These calculated values have been blurred a little, so none is exact.

Next is Au migration by the interstitial mechanism in Y2O3 (Ia-3, bixbyite, charge -1), where approximate DFT-HSE06 puts the migration barrier (in all three dimensions) at 1.82 eV.
Entry for a Zn-site vacancy in zinc oxide: approximate DFT-r2SCAN transition level above valence band (0/-1) = about -0.01 eV.
In approximate DFT-r2SCAN, the segregation energy (from the interior of In0.5Ga0.5As) associated with Fe_Al, Fe_Ga or Fe_In at the In0.5Al0.5As/In0.5Ga0.5As(001) interface (1.44×10¹⁴ per cm²) is 0.03 eV.
Our approximate DFT-r2SCAN estimate of the segregation energy (from the interior of GaSb) for Al in place of Ga at the interface of InAs on GaSb(001) (0.66×10¹⁴ per cm²) is 0.0 eV.
The table lists the approximate DFT-r2SCAN solute-vacancy binding energy (positive if they attract) for Ga migration by the vacancy mechanism in Cu (Fm-3m, fcc, on Cu's site, paired with a vacancy of Cu) as about 0.26 eV.
For reference, the approximate DFT-r2SCAN transition level above valence band (+5/+3) for O-site F paired with O-site N in monoclinic hafnium oxide (P21/c) is about 0.10 eV.
The approximate DFT-HSE06 data give the binding energy (positive if they attract) (between neutral defects) for Mg-site Ga paired with a Mg-site vacancy in magnesium oxide as 6.0 eV.
Within the approximate DFT-r2SCAN approximation, the segregation energy per defect for the W Σ9(114) GB with interstitial O at site 1 takes the value about -3.0 eV.
Estimated transition level above valence band (0/-1) for Hf-site Mg paired with an O-site vacancy in ordered Hf0.5Zr0.5O2 (Pc, an ordered alloy) (approximate DFT-HSE06): 4.53 eV.
Checked the approximate HSE06 with spin–orbit coupling electron barrier from the first layer into the second for the junction between In0.125Ga0.875As0.6875Sb0.3125 and Al0.6875Ga0.3125As0.75Sb0.25, strained to InP (001) and got 0.22 eV.
For reference, the approximate r²SCAN+rVV10 with HSE06 band edges electron barrier from the lower sheet into the upper for a bilayer with PtSeS on top of ZrNI is -0.50 eV.
